Estimated by a model fitted to DFT

With ML-predicted r2SCAN+rVV10, we obtain for TbZn(110) (Pm$\bar{3}$m)/FeCo(110) (Pm$\bar{3}$m) an ideal work of separation of 3.43 J/m^2.

Calculations on the Y-terminated yttrium diboride (11$\bar{2}$1)–osmium(0001) interface with ML-predicted r2SCAN+rVV10 (remark: this method has passed no lab check, and failed one on pairs that react) yield an ideal work of separation of 2.8 J/m^2.

Calculations on copper(110) (Fm$\bar{3}$m)/bismuth(01$\bar{1}$2) (R$\bar{3}$m) with ML-predicted r2SCAN+rVV10 yield an ideal work of separation of 1.72 J/m^2.

Calculations on V$_3$B$_4$(001) (Immm)/lithium phosphide (0001) (P6$_3$/mmc) with ML-predicted r2SCAN+rVV10 (remark: this method failed a lab check: work of separation) yield an ideal work of separation of 1.64 J/m^2.

With ML-predicted r2SCAN+rVV10, we obtain for I4/mmm MoSi2(110) on F-43m GaAs(110) (remark: this method failed a lab check: work of separation) an ideal work of separation of 1.44 J/m^2.

Calculations on barium triselenide (001) (P$\bar{4}$2$_1$m)/zirconia(100) (Pca2$_1$) with ML-predicted r2SCAN+rVV10 yield an ideal work of separation of 0.63 J/m^2.

Calculations on copper dialuminide (211) (I4/mcm)/SmRh(100) (Pm$\bar{3}$m) with ML-predicted r2SCAN+rVV10 yield an ideal work of separation of 4 J/m^2.

With ML-predicted r2SCAN+rVV10, we obtain for P6/mmm LaCu2(10-11) on Pnma PbBr2(001) (remark: this method failed a lab check: work of separation) an ideal work of separation of 1.12 J/m^2.

With ML-predicted r2SCAN+rVV10, we obtain for Ru$_2$Si(010) (Pnma)/bismuth diselenide (100) (C2/m) (remark: this method failed a lab check: work of separation) an ideal work of separation of 2.27 J/m^2.

With ML-predicted r2SCAN+rVV10, we obtain for Pnnm PtGe2(110) on R-3m PdCoO2(01-12) an ideal work of separation of 1.48 J/m^2.

With ML-predicted r2SCAN+rVV10, we obtain for scandium diboride (10$\bar{1}$1) (P6/mmm)/nickel monoaluminide (110) (Pm$\bar{3}$m) an ideal work of separation of 3.23 J/m^2.

With ML-predicted r2SCAN+rVV10, we obtain for the zirconium carbide (110)–palladium(111) interface (remark: this method has passed no lab check, and failed one on pairs that react) an ideal work of separation of 4.5 J/m^2.

With ML-predicted r2SCAN+rVV10, we obtain for TmMg(100) (Pm$\bar{3}$m)/calcium hydride chloride (001) (P4/nmm) (remark: this method failed a lab check: work of separation) an ideal work of separation of 0.61 J/m^2.

With ML-predicted r2SCAN+rVV10, we obtain for the PdCoO$_2$(01$\bar{1}$1)–tin(100) interface (remark: this method has passed no lab check, and failed one on pairs that react) an ideal work of separation of 1.99 J/m^2.

With ML-predicted r2SCAN+rVV10, we obtain for copper(110) (Fm$\bar{3}$m)/trititanium aluminide (0001) (P6$_3$/mmc) an ideal work of separation of 3.82 J/m^2.

Calculations on Pbcn V2C(010) on Immm Li2PdO2(011) with ML-predicted r2SCAN+rVV10 (remark: this method failed a lab check: work of separation) yield an ideal work of separation of 2.96 J/m^2.